Q: What does an ML model of the study of adsorption in HSE06+D4 (starting from r2SCAN's structures) give for the (010) surface of NaSrGaO3 [Pna21]?
A: The adsorption energy of H by HSE06+D4 is 0.26 eV.

Q: What does ML-RPBE give for a (001)-oriented Ni7GaAs2Te2 surface [I4/mmm]?
A: The adsorption energy of S by RPBE is 0.96 eV.

Q: What does ML-RPBE give for a (112)-oriented Y2NiSnO6 surface [P2_1/c]?
A: The adsorption energy of COOH by RPBE is -0.69 eV.

Q: What does an ML model of the study of adsorption in HSE06 (starting from r2SCAN's structures) give for a (001)-oriented CaSc2Se4 surface [Pnma]?
A: The adsorption energy of CO by HSE06 is -0.51 eV.

Q: What does ML-BEEF-vdW, on RPBE's structures give for a (100)-oriented surface of TiO2 (titania) [Pa-3]?
A: The adsorption energy of H by BEEF-vdW is 0.25 eV.

Task: estimate the ML model of the study of adsorption in HSE06 (starting from r2SCAN's structures) result for a (10-1)-oriented PdZrTe3 surface [P2_1/m].
Answer: adsorption energy of H2O by HSE06 -0.32 eV

Task: estimate the ML model of the study of adsorption in HSE06+D4 (starting from r2SCAN+rVV10's structures) result for the (100) surface of Fe7Ir14Pd9 [C2/m].
Answer: adsorption energy of CO by HSE06+D4 -1.93 eV

Q: What does an ML model of the study of adsorption in HSE06+D4 (starting from r2SCAN's structures) give for a (100)-oriented Rh4Ge3Se5 surface [Pc]?
A: The adsorption energy of H by HSE06+D4 is -0.44 eV.

Task: estimate the ML model of the study of adsorption in HSE06 (starting from r2SCAN's structures) result for a (100)-oriented Ta3Ge surface [P4/mmm].
Answer: adsorption energy of O by HSE06 -2.63 eV

Task: estimate the ML-DFT (r2SCAN) result for a (11-24)-oriented Ni2HfSn surface [P6_3/mmc].
Answer: adsorption energy of NH2 by r2SCAN -1.40 eV

Task: estimate the ML-RPBE result for a (10-10)-oriented Co3Ga surface [P6_3/mmc].
Answer: adsorption energy of N by RPBE 0.06 eV

Q: What does an ML model of the study of adsorption in HSE06+D4 (starting from r2SCAN's structures) give for a (100)-oriented K2TaWO6 surface [Fm-3m]?
A: The adsorption energy of F by HSE06+D4 is -2.06 eV.

Q: What does ML-RPBE give for the (01-12) surface of LaZr2As3 [P-3m1]?
A: The adsorption energy of S by RPBE is -1.06 eV.

Q: What does ML-RPBE give for the (10-11) surface of Sc15V4Si6Ge6 [R-3]?
A: The adsorption energy of H by RPBE is -1.01 eV.

Task: estimate the ML-DFT (r2SCAN) result for a (110)-oriented PdAg4Au2 surface [Cmmm].
Answer: adsorption energy of H2O by r2SCAN -0.27 eV

Task: estimate the ML-RPBE result for a (001)-oriented Sc4InTe3 surface [I4/mmm].
Answer: adsorption energy of O by RPBE -1.13 eV

Task: estimate the ML-RPBE result for a (10-10)-oriented surface of Sr2IrO4 (distrontium iridium tetroxide) [P-62m].
Answer: adsorption energy of H by RPBE -1.09 eV

Q: What does an ML model of the study of adsorption in HSE06 (starting from r2SCAN's structures) give for a (0001)-oriented Ag2MnSeO6 surface [P6_322]?
A: The adsorption energy of CO by HSE06 is -0.79 eV.

Q: What does an ML model of the study of adsorption in HSE06+D4 (starting from r2SCAN's structures) give for a (11-26)-oriented YbY2Ga2Se3 surface [R-3m]?
A: The adsorption energy of OH by HSE06+D4 is -1.73 eV.

Task: estimate the ML-RPBE result for a (111)-oriented ZnPd3 surface [Pm-3m].
Answer: adsorption energy of N by RPBE 0.88 eV

Q: What does an ML model of the study of adsorption in HSE06+D4 (starting from r2SCAN's structures) give for the (010) surface of Ti4N [Cmce]?
A: The adsorption energy of H by HSE06+D4 is -1.37 eV.

Task: estimate the ML-RPBE result for the (110) surface of Mn2Y2O7 [Fd-3m].
Answer: adsorption energy of H by RPBE -1.60 eV

Task: estimate the ML-RPBE result for a (-113)-oriented Fe2Co13 surface [P-1].
Answer: adsorption energy of OH by RPBE -0.36 eV

Q: What does ML-DFT (r2SCAN) give for a (110)-oriented CaRu2 surface [Cmme]?
A: The adsorption energy of O by r2SCAN is -1.90 eV.